Rough figures, taken from calculations and perturbed at random

* diamond cubic Si (Fd-3m), N on Si's site next to Sb on Si's site: approximate HSE06 binding energy of the complex (EF = Ev + Eg/2, energy cost of separating the pair) 1.14 eV
* monoclinic HfO2, yttrium-barium pair (Y(Hf)–Ba(Hf)): approximate HSE06 binding energy of the complex ((Ba(Hf)-Y(Hf))′′′ from Ba(Hf)′′ + Y(Hf)′, energy cost of separating the pair) -0.36 eV